{"compound": "Zn0.1875Cd0.0625Mg0.75Te/InSb interface on a (001) CdTe substrate", "method": "ML-HSE06 + spin-orbit coupling", "estimated bandgap of the first layer [eV]": 2.48}
{"compound": "InAlSb (6.25% In)/AlAsSb (93.75% Sb) interface on a (001) In0.875Al0.125As substrate", "method": "ML-HSE06 + spin-orbit coupling", "estimated bandgap of the first layer [eV]": 1.27}